Estimates for ideal, clean interfaces

estimated r²SCAN+rVV10 run on I4/mmm Gd2BiO2(001) on Pnma IrGe(001) finished: interfacial work of separation = 2.82 J m⁻²